Surrogate-model predictions

ML-predicted HSE06 gives Mo at a site normally held by Hf immediately neighbouring C on the Hf sublattice in monoclinic HfO2 in P21/c a binding energy for C_Hf(+1) + Mo_Hf(+2) → C_Hf–Mo_Hf(+3) of 0.49 eV.
ML-HSE06 gives Sb on Si's site next to Zn on Si's site in silicon a binding energy (positive if they attract) (Fermi level at mid-gap) of 1.14 eV.
surrogate HSE06 predicts that one B atom in place of a host Ga atom adjacent to the O_P substitutional defect in zinc-blende GaP in F-43m has a binding energy for B_Ga(0) + O_P(+1) → B_Ga–O_P(+1) of 0.49 eV.
ML-estimated HSE06 gives Al on the C sublattice next to Sc substituting for C in C in Fd-3m a pair binding energy (Al_C(+1) + Sc_C(+1) → Al_C–Sc_C(+2)) of 4.27 eV.
ML-HSE06 predicts that a vacancy on the oxygen site beside yttrium substituting for magnesium in MgO in Fm-3m has an equilibrium binding energy at the valence band's top of -1.14 eV.
ML-predicted HSE06 gives the Be_Ge-In_Ge pair in rutile GeO2 in P42/mnm an association energy for Be_Ge(0) + In_Ge(-1) → Be_Ge–In_Ge(-1) of 0.61 eV.
ML-predicted HSE06 predicts that a Fe_i interstitial paired with a H_i interstitial in Hf0.5Zr0.5O2 in hafnia's polar orthorhombic form, with Hf and Zr in alternate (001) planes has a charge-conserving binding energy for Fe_i(+2) + H_i(+1) → Fe_i–H_i(+3) of -0.18 eV.
ML-predicted HSE06 gives a Be_Zr substitution paired with a Ge_Zr substitution in monoclinic ZrO2 a fixed-charge binding energy for Be_Zr(-2) + Ge_Zr(-2) → Be_Zr–Ge_Zr(-4) of -0.17 eV.
ML-estimated HSE06 predicts that a complex of a vacancy on the Ge sublattice and the Cu_i defect at nearest-neighbour separation in zinc-blende SiGe in F-43m (an ordered alloy) has a pair binding energy at total charge +1 of 1.28 eV.
ML-predicted HSE06 predicts that P on Si's site next to Pt on C's site in 4H-SiC has a E_B (neutral) of 2.3 eV.
surrogate HSE06 predicts that Na on W's site next to W on Se's site in 2H-WSe2 has a binding energy (positive if they attract) (Na_W(0) + W_Se(0) → Na_W–W_Se(0)) of 0.62 eV.
ML-estimated HSE06 predicts that substitutional Mo on the B site next to substitutional Si on the B site in cubic BAs in F-43m has a binding energy (positive if they attract) (between neutral defects) of 0.24 eV.